All values below are estimates from a machine-learned model of what the named method would give, not calculations or measurements. Some random noise has been added.

Within the ML-predicted hybrid DFT (HSE06) approximation, the binding energy (positive if they attract) (between neutral defects) for the (As_Ge + Fe_Ge) complex in zinc-blende Si0.5Ge0.5 (an ordered alloy) takes the value 1.4 eV.
Based on ML-predicted DFT (r2SCAN), the work of separation for the Sn(100)/ReB2(11-20) (rhenium diboride type) interface after the addition of 12.5 atoms of Si per square nanometre (remark: not checked against measurements) is estimated at about 0.6 J m-2.
For reference, the ML-predicted hybrid DFT (HSE06) pairing energy (neutral pair from neutral constituents, energy cost of separating the pair) for C on Si's site next to S on Si's site in zinc-blende SiGe (F-43m, an ordered alloy) is 0.79 eV.
The short answer is that the ML-predicted hybrid DFT (HSE06) association energy (energy released on pairing, with all species neutral) for the nearest-neighbour configuration of one Ti atom in place of a host Mo atom and the Te-on-S substitution in ML MoS2 is about 0.6 eV.
For an overlayer of Cu(111) on SnO2(101) (rutile type) with 13.5 Mn atoms per square nanometre at the buried interface (remark: this method failed a lab check: a work of adhesion's change between two substrates), we find the ML-predicted r2SCAN+rVV10 interfacial work of separation (both surfaces relaxed, impurity retained by the one that binds it more strongly) to be 3.4 J m-2.
The ML-predicted DFT (r2SCAN) prediction for the interfacial segregation energy (energy at the preferred interface site, taking the semiconductor interior as zero) of an interstitial Ru atom at the interface that Si(110) forms with Lu (hcp) (remark: an idealized interface) is -3.4 eV.
Using ML-predicted hybrid DFT (HSE06), we find that the complex binding energy (energy released on pairing) for neutral defects for Sb on O's site next to interstitial Na in rutile TiO2 (P42/mnm) is 0.6 eV.
In this work, the work of adhesion (energy per area to part the interface into relaxed surfaces, leaving the impurity where the energy is lower) for a layer of TiN(001) on a substrate of Y2O3(110) (bixbyite type) with N at an areal density of 2.5 nm^-2 sandwiched between them (remark: this method failed a lab check: a work of adhesion's change between two substrates) at the ML-predicted r2SCAN+rVV10 level is 1.3 J m-2.
Estimated relaxed adhesion energy (work per area to split the interface, minimized over which surface keeps the impurity) for a layer of Ir(111) on a substrate of KCl(001) (rock salt type) with 0.33 ML of Si sandwiched between them (remark: not checked against measurements) (ML-predicted DFT (r2SCAN)): 0.2 J m-2.
